Estimates from a network trained on simulations (not first-principles results):

According to ML-r2SCAN, quasi-harmonic to first order, monoclinic Y2Sc4Si6O21 (space group C2/m, #12) has a r²SCAN orientation-averaged coefficient of linear thermal expansion at room temperature of 2.6 ×10⁻⁶ K⁻¹.

At the ML-r2SCAN with HSE06 band edges level, a substitutional Er impurity at the Sn site in triclinic Ca2TiSnSi2O10 (space group P-1, #2) (at the chemical potential limit most favorable to the defect) (remark: further charges may be stable) shows an E_form (EF at midgap) of 0.93 eV.

At the ML-r2SCAN+U level, BaRh(PO4)2 (space group C2/m) shows an effective mass of a hole (m*h) of 4.3 m₀.

At the ML-r2SCAN+rVV10 level, CaBi(PO4)Cl2 (space group P21) shows an effective mass of a hole (m*h) of 3.3 m₀.

At the ML-r²SCAN level, a (001)-oriented orthorhombic RhIrGa2 surface (space group Pmn21, #31) shows a surface energy γ of 1.57 J m-2.

At the ML-r²SCAN level, amorphous SiO2/HfO2 with an oxide layer of 75% P and 25% Po (remark: a learned potential made the glass; this method failed a lab check; the HfO2 is largely crystalline) shows a ΔVt of -1.000 V.

At the ML-r2SCAN+U level, rhombohedral Cs4CdP2 (space group R-3m, #166) shows a shear modulus μ of 5.2 GPa.

According to ML-r2SCAN with HSE06 band edges, a substitutional C impurity at the O site in triclinic CaSiO3 (space group P-1, #2) (remark: further charges may be stable) has a (+/0) donor level above the valence band of 2.81 eV.

At the ML-HSE06 level, hexagonal LiCl (space group P63/mmc, #194) shows a predicted bandgap of 7.69 eV.

According to ML-r2SCAN+rVV10, the 1L Bi2Se3/CuZn (110) interface has an energy per unit area to separate the interface into unrelaxed slabs of 1.03 J m-2.

According to ML-r2SCAN+rVV10 with HSE06 band edges, monolayer PtS2 on TiC(100) (remark: this method failed a lab check) has a Schottky barrier height for electrons of 0.72 eV.

According to ML-r2SCAN+rVV10, tetragonal Ca2As3 (space group P41, #76) has a bulk modulus K of 48.6 GPa.

At the ML-r2SCAN+U level, monoclinic MgMn2(PO4)2 (space group C2/c, #15) shows a predicted bandgap of 3.88 eV.

According to ML-r²SCAN, a (10-10)-oriented hexagonal ordered Mg0.9375Cd0.0625 surface (space group P-6m2, #187) has a surface energy γ of 0.70 J m-2.

According to ML-HSE06, monoclinic LiTl3Ce2S6 (space group C2/m, #12) has an optical dielectric constant of 7.49.

According to ML-r²SCAN, an isolated Si solute atom in beta-Ca has an impurity solution energy relative to its pure element of -0.38 eV.

At the ML-r2SCAN+U level, BiNi2AlO6 (space group Pca21) shows a predicted bandgap of 0.44 eV.

At the ML-HSE06 + SOC level, the In0.5625Al0.3125Ga0.125As/In0.75Ga0.25As0.3125P0.6875 interface, coherently strained to (001)-oriented GaSb (remark: this method failed a lab check) shows a conduction-band offset (In0.75Ga0.25As0.3125P0.6875 minus In0.5625Al0.3125Ga0.125As) of -0.05 eV.

At the ML-r²SCAN level, SiO2 covered by YSb (remark: a learned potential made the glass; this method failed a lab check) shows an effective work function (EWF) of 3.40 eV.

According to ML-r²SCAN, ZrO2 covered by crystalline Hf3NbN4, interfacial oxygen 4.5 nm⁻² (remark: a learned potential made the glass; this method failed a lab check) has an effective work function (EWF) of 4.04 eV.

According to ML-r2SCAN+rVV10, Fm-3m TaC(100) on Cmcm InI(010) (remark: this method failed a lab check) has a work per unit area to separate the interface into two free surfaces of 0.57 J m-2.

At the ML-DD-RSH-CAM level, Zn on La's site in La4CO4 (space group Cmc21) (remark: further charges may be stable) shows an acceptor ionization energy (0/−) of 0.73 eV.

At the ML-r²SCAN level, monoclinic Y2CoVN4 (space group C2, #5) shows a predicted bandgap of 0.07 eV.

According to ML-PBEsol, the (211) surface of TmCoC (space group P42/mmc) has a work function of 3.51 eV.